According to ML-r2SCAN with HSE06 band edges, a Li dopant on a Sr site (Li(Sr)) in WSr3O6 in P21/c (defect formation energy minimized over growth conditions) (remark: further charges may be stable) has a formation energy with Fermi level in mid gap of 0.66 eV. At the ML-r2SCAN with HSE06 band edges level, F on S's site in NaNd(SO4)2·H2O in P3121 (in the growth that favours it most) (remark: further charges may be stable) shows a formation energy with Fermi level in mid gap of 3.96 eV.